Machine-learning estimates, not calculations

Al2O3 [C2/m], Mn interstitial carrying total charge +3, θ-phase | ML-predicted r2SCAN | hopping barrier for long-range diffusion: 0.97 eV
β-Ga2O3, Mo(i) [0] | estimated r2SCAN | migration barrier: 1.03 eV
LaAlO3, +4 state of Si on interstitial sites, rhombohedral | ML-r2SCAN | migration barrier: 2.37 eV
Au, In_Au + V_Au complex, fcc | ML-predicted r2SCAN | activation energy for migration: 0.8 eV
TiO2 [P42/mnm], interstitially diffusing Mo [+3], rutile | ML-r2SCAN | migration energy: 1.82 eV
ZrSiO4 [I41/amd], vacancy-mediated chlorine diffusion, zircon-type, on O's site, paired with a vacancy of O, charge +1 | ML-estimated HSE06 | migration barrier: 4.27 eV
ZnSe [F-43m], migration of interstitial Ga, zinc-blende, charge +1 | estimated r2SCAN | migration energy: 0.91 eV
ZrO2 [P21/c], interstitial Cr diffusion, monoclinic, charge +4 | ML-estimated r2SCAN | migration energy: 2.17 eV
GaSb [F-43m], migration of interstitial cobalt, zinc-blende, charge +3 | estimated r2SCAN | migration barrier: 0.85 eV
La2O3 [P-3m1], +1 state of interstitial P, hexagonal | estimated r2SCAN | migration barrier: 1.33 eV
Mo [Im-3m], vacancy-mediated In diffusion, bcc, on Mo's site, paired with a vacancy of Mo | ML-estimated r2SCAN | activation energy for migration: 1.68 eV
TiSi2 [Fddd], vacancy-assisted H on Si sites (with V_Si), C54 | ML-estimated r2SCAN | kinetic barrier to long-range diffusion: 0.81 eV